Surrogate-model predictions

## Cu(111)/ZrSi₂(001)
estimated r2SCAN+rVV10 results
remark: this method has passed no lab check, and failed one on pairs that react
work of separation W_sep: 2.8 J/m^2

## ZrPtGe(001)/LaOBr(001)
estimated r2SCAN+rVV10 results
remark: this method failed a lab check: work of separation
work of separation W_sep: 0.55 J/m^2

## LaCuO₃(101̄4)/HfSi(110)
estimated r2SCAN+rVV10 results
work of separation W_sep: 3.89 J/m^2

## Fd-3m Bi2Ru2O7(110) on R3m GeTe(11-20)
estimated r2SCAN+rVV10 results
remark: this method failed a lab check: work of separation
work of separation W_sep: 0.93 J/m^2

## Os(0001)/PdCoO₂(0001)
estimated r2SCAN+rVV10 results
work of separation W_sep: 6.05 J/m^2

## R-3m GeSb2Te4(0001) on P-3m1 HfSe2(0001)
estimated r2SCAN+rVV10 results
work of separation W_sep: 0.23 J/m^2

## MoB₂(101̄4)/Zr(101̄1)
estimated r2SCAN+rVV10 results
work of separation W_sep: 4.45 J/m^2

## P21/m MoTe2(001) on P-3m1 Ta2C(10-10)
estimated r2SCAN+rVV10 results
work of separation W_sep: 1.91 J/m^2

## P-3m1 HfTe2(0001) on C2/m Lu2Si2O7(110)
estimated r2SCAN+rVV10 results
remark: this method failed a lab check: work of separation
work of separation W_sep: 0.37 J/m^2

## Nb₂O₅(111)/hexagonal CdS(112̄0)
estimated r2SCAN+rVV10 results
work of separation W_sep: 0.48 J/m^2

## AgMg(110)/β-silicon nitride-structured Si₃N₄(101̄0)
estimated r2SCAN+rVV10 results
remark: this method failed its lab check
work of separation W_sep: 1.7 J/m^2

## Ni₃N(0001)/YPt₂(111)
estimated r2SCAN+rVV10 results
work of separation W_sep: 3.86 J/m^2

## BeO(0001)A/Ba₂PCl(011̄2)
estimated r2SCAN+rVV10 results
work of separation W_sep: 0.69 J/m^2

## NbIr(100)/Sr₂Ta₂O₇(010)
estimated r2SCAN+rVV10 results
remark: this method failed a lab check: work of separation
work of separation W_sep: 2.28 J/m^2

## ZrN(100)/PbI₂(0001) [4H polytype]
estimated r2SCAN+rVV10 results
remark: this method failed a lab check: work of separation
work of separation W_sep: 0.54 J/m^2

## LaPd₃(110)/hexagonal ZnS(101̄0)
estimated r2SCAN+rVV10 results
remark: this method failed a lab check: work of separation
work of separation W_sep: 1.52 J/m^2